ScZn12 on a GaAs(001) substrate by ML-DFT-r2SCAN -> interface energy E_int 0.59 J m⁻²
NbMo3N (niobium molybdenum nitride) (P4/nmm) by ML-DFT-r2SCAN -> enthalpy of formation -0.44 eV/atom